1. InMg2AgS4 (space group I-42m), chlorine replacing sulfur, at the defect's most favorable μ limit: ML-r2SCAN with HSE06 band edges (remark: further charges may be stable) formation energy for E_F in the middle of the band gap 0.7 eV